Rough figures, taken from calculations and perturbed at random

ferroelectric orthorhombic hafnium(IV) oxide, complex formed by a substitutional Sr impurity at the Hf site and a substitutional Zr impurity at the Hf site (SrHf–ZrHf) by approximate HSE06 → (2-/0) charge transition level above the VBM 1.21 eV